Surrogate-model predictions

Task: estimate the ML-predicted r2SCAN result for mobile interstitial N [+3] in fluorite CaF2.
Answer: diffusion barrier 1.01 eV

Q: What does ML-HSE06 give for C on the N sublattice and substitutional Mn on the Al site on neighbouring sites in wurtzite AlN?
A: The defect-pair binding energy for C_N(-1) + Mn_Al(-1) → C_N–Mn_Al(-2) is -0.81 eV.

Q: What does ML-predicted r2SCAN give for Ge(i)(-2) in zinc-blende GaAs?
A: The migration barrier is 0.96 eV.

Q: What does surrogate HSE06 give for a single Mn interstitial next to Sn substituting for Hf in monoclinic HfO2 (remark: shallow levels aren't counted)?
A: The ε(+3/+2) − E_V is 2.02 eV.

Q: What does estimated HSE06 give for the Si-on-Ge substitution and a single Ni interstitial side by side in rutile GeO2?
A: The energy gain upon Si_Ge(0) + Ni_i(+2) → Si_Ge–Ni_i(+2) is 0.16 eV.

Q: What does ML-HSE06 give for F replacing a Si atom paired with an extra, interstitial K atom in 3C-SiC (remark: shallow levels aren't counted)?
A: The +2/+1 charge-state transition energy above the VBM is 1.06 eV.

Q: What does ML-estimated HSE06 give for a vacancy of Ga next to interstitial Li in wurtzite GaN (space group P63mc) (remark: shallow levels aren't counted)?
A: The +1/0 level below the conduction band minimum is 2.53 eV.

Task: estimate the ML-HSE06 result for the 0 state of interstitial Cr in InGaAs2 (space group P-4m2) (ordered zinc-blende).
Answer: migration barrier 0.39 eV

Task: estimate the estimated HSE06 result for the Cu_Zr-Sr_Hf pair in HfZrO4 (space group Pc) (an ordered alloy).
Answer: neutral-state association energy 1.46 eV

Task: estimate the ML-estimated HSE06 result for Mg on the Si site paired with a vacancy on the Si site in alpha-quartz SiO2 (space group P3221).
Answer: binding energy (Fermi level at the valence band's top) 3.46 eV

Q: What does ML-predicted r2SCAN give for Re in interstitial configuration in the +3 charge state in garnet Y3Al5O12?
A: The energy barrier for diffusion (excluding formation) is 1.49 eV.

Q: What does surrogate hybrid DFT (HSE06) give for interstitial Mn next to interstitial vanadium (V, which isn't a vacancy) in 2H-MoS2 (space group P63/mmc)?
A: The association energy (energy cost of separating the pair) for Fermi energy at the valence band edge is -1.14 eV.

Task: estimate the ML-estimated HSE06 result for F occupying one O site with one Fe atom in place of a host Al atom as its nearest neighbour in α-Al2O3 (remark: shallow levels aren't counted).
Answer: (0/-1) level measured from the valence band maximum 6.82 eV

Task: estimate the estimated HSE06 result for a complex of Ag substituting for Ga and substitutional Hf on the Ga sublattice in β-Ga2O3 (remark: shallow levels aren't counted).
Answer: ε(+2/+1) − E_V 0.3 eV

Task: estimate the ML-estimated HSE06 result for the first-neighbour pair formed by substitutional Sc on the Cd site and the Ga_Cd substitutional defect in sphalerite-type CdTe.
Answer: binding energy (positive if they attract) (between neutral defects) -0.21 eV

Task: estimate the estimated HSE06 result for interstitial Co next to interstitial F in monoclinic ZrO2 (remark: shallow levels aren't counted).
Answer: 0/-1 thermodynamic level (from VBM) 4.18 eV

Q: What does ML-HSE06 give for Sn on Zn moving with a neighbouring V_Zn in the 0 charge state in zinc-blende ZnSe?
A: The kinetic barrier to long-range diffusion is 1.66 eV.

Q: What does surrogate HSE06 give for a nearest-neighbor pair of Zn at an In site and Be replacing an In atom in bixbyite In2O3 (space group Ia-3) (remark: shallow levels aren't counted)?
A: The transition level below conduction band (+1/0) is 1.71 eV.

Task: estimate the ML-estimated HSE06 result for F occupying one O site with the La_Zn substitutional defect as its nearest neighbour in zincite (ZnO) (remark: shallow levels aren't counted).
Answer: +2/0 level, VBM-referenced 2.5 eV

Task: estimate the surrogate HSE06 result for C on N's site next to Ga on B's site in h-BN (space group P63/mmc) (remark: shallow levels aren't counted).
Answer: 0/-1 transition level relative to the CBM (downward) 3.31 eV

Task: estimate the estimated HSE06 result for the P_Ge-Li_i pair in germanium.
Answer: reaction energy gain for P_Ge(+1) + Li_i(+1) → P_Ge–Li_i(+2) -0.38 eV

Q: What does surrogate HSE06 give for Be on C's site next to interstitial K in cubic diamond (C) (remark: shallow levels aren't counted)?
A: The thermodynamic +1/0 level above the valence band is 0.87 eV.

Task: estimate the ML-estimated HSE06 result for the 1NN complex of N at a site normally held by Te with Sn at a site normally held by Zn in zinc-blende ZnTe.
Answer: pair binding energy (N_Te(-1) + Sn_Zn(0) → N_Te–Sn_Zn(-1)) 0.46 eV

Q: What does ML-HSE06 give for C on the Si site paired with an O atom occupying a Si site in silicon (remark: shallow levels aren't counted)?
A: The E(+1/0) − E_VBM is 0.44 eV.